Estimated by a model fitted to DFT

ML-r2SCAN+rVV10 run on F-43m CuI(110) on P42/mnm MgF2(110) finished: work per unit area to separate the interface into two free surfaces = 0.21 J/m2
ML-r2SCAN+rVV10 run on ThN(100) (Fm-3m)/Al(110) (Fm-3m) finished: work per unit area to separate the interface into two free surfaces = 1.82 J/m2